# Output of a DFT surrogate for real and hypothetical materials

Crystal	Space group	System	Functional	Remark	Result
Ca2YRh4Sb3	P-4m2	-	ML-DFT-r2SCAN	-	shear modulus 31 GPa
Re3Pt on amorphous HfO2	-	-	ML-DFT-r2SCAN	a learned potential made the glass; this method failed a lab check	effective work function 4.3 eV
cubic Ir	Fm-3m	dilute Ga solute	ML-DFT-r2SCAN	-	E<sub>sol</sub> relative to the pure solute element -0.5 eV
monoclinic CsSi<sub>2</sub>GeAs<sub>2</sub>P	C2/m	-	ML-r²SCAN+rVV10	-	hole effective mass 0.9 m_e
a-Hf<sub>23.6</sub>Y<sub>9.2</sub>Sr<sub>4.1</sub>O<sub>59.4</sub>N<sub>3.8</sub>	-	-	ML-r²SCAN+rVV10	a learned potential made the glass	E 124 GPa
NbAg on amorphous HfSiO4 with 7 O/nm² between them	-	-	ML-DFT-r2SCAN	a learned potential made the glass	ideal work of separation with unrelaxed surfaces 1.7 J m-2
Te	P3121	interstitial H	ML-DFT-HSE06	further charges may be stable	(0/-1) level relative to the valence band maximum 0.5 eV
cubic HfTaZn<sub>4</sub>	F-43m	-	ML-DFT-r2SCAN	-	estimated VBM–CBM gap 0.0 eV